CsAcSnS3 (P2_1/m), (001)-oriented surface, from the bulk band edges by ML-r²SCAN+rVV10 => E_vac − E_VBM 3.59 eV
Al3Sc (111) in contact with SrVO3 (110) by ML-r²SCAN+rVV10 (remark: this method failed a lab check) => work of interfacial separation per unit area 1.60 J/m2